triclinic Sr(HSO3)2 (P-1, triclinic)
functional: ML-r2SCAN and r2SCAN+rVV10
electronic dielectric constant: 2.57

triclinic Be5Zn3Hg2S10 (P1, triclinic)
functional: ML-r2SCAN meta-GGA
electronic dielectric constant: 5.71

rhombohedral Ba2Sr2In2TiTeO12 (R-3m, rhombohedral)
functional: ML-r2SCAN meta-GGA
ion-clamped dielectric constant (r²SCAN): 4.33

tetragonal HgIn31O48 (I4_1, tetragonal)
functional: ML-HSE06 hybrid DFT
electronic dielectric constant: 4.39